Estimates, from a fitted model

Each compound, then its ML-estimated Debye temperature [K]
Si11H4Se3Cl2 = 280
YGe3 = 330
Cr3Mn2Br3O5 = 310
TbGe2BO7 = 490
Ta2Si2Ni3Ir2 = 290
P0.25As0.75 = 240
Li2.59Sc4.41 = 340
PrInPO0.8F0.2 = 270
LaCrNiN = 320
In8BAu4 = 180
Rh3Pt = 420
BaMg2Rh2 = 220
Fe6Mo6C = 460
Sc3AgBaP4 = 360
Si2Ni2Te (I4/mmm) = 290
CaLiAs = 390
SmFe2.5Al9.5 = 490
EuNi2S2 = 260
TaTeVNb = 280
Te8Mo4Pd2 = 170
Zr3Si8Pd2 = 480
molybdenum monoarsenide = 440
Ti2Cr4Si5 = 640
Pt2O11 = 260